Machine-learning estimates, not calculations

Im-3m Nb(100) on Pnma Ca2Si(100) by surrogate r2SCAN+rVV10 (remark: this method failed a lab check: work of separation) → work of separation 1.8 J/m²
CsCl-type HoMg(100)/monoclinic Cu6Sn5(001) interface by surrogate r2SCAN+rVV10 → work of separation 2.81 J/m²